Approximate values from a learned model for materials that may not exist (not simulated directly):

Task: estimate the ML-r²SCAN+rVV10 result for a P4̄m2 InGaP₂(100) [zincblende (110)]/Fd3̄m silicon(110) junction, lattice match 2 (remark: this method failed a lab check).
Answer: separation work 2.58 J/m²

Q: What does ML-r²SCAN+rVV10 give for a Fm3̄m cesium hexachloroplumbate(IV) (111)/P3̄m1 erbium oxyselenide (0001) junction (remark: this method failed a lab check)?
A: The separation work is 0.50 J/m².

Q: What does ML-r²SCAN+rVV10 give for Pm-3n Nb3Au(111) on P21212 Pd7Se4(110) (remark: this method failed a lab check)?
A: The separation work is 4.14 J/m².

Task: estimate the ML-r²SCAN+rVV10 result for a Fm3̄m platinum(111)/Pa3̄ MgSe₂(100) junction (remark: this method failed a lab check).
Answer: separation work 1.73 J/m²